Surrogate-model predictions for materials that may not exist:

A (101)-oriented surface of CdAs$_2$ (cadmium diarsenide) (space group P4$_3$2$_1$2) was studied in ML-r2SCAN, where its ionization potential equals 4.82 eV.
74.2CaO–22.6Al$_2$O$_3$–3.1Ta$_2$O$_5$ glass (mol%) was studied in ML-r2SCAN (remark: a learned potential made the glass), where its predicted band gap (tail states included) equals 3.79 eV.